Output of a DFT surrogate for real and hypothetical materials.

francium lithium aluminum hydride FrLi2AlH6 (R3, #146) / ML-hybrid DFT (HSE06) / predicted energy band gap: 4.0 eV
barium manganese chloride BaMnCl5 (Cc, #9) / ML-hybrid DFT (HSE06) / predicted energy band gap: 2.3 eV